{"compound": "non-crystalline In0.47Sn0.4Ga0.13O1.7", "method": "ML-r2SCAN+rVV10", "remark": "a learned potential made the glass", "Young's modulus (Y) [GPa]": 118}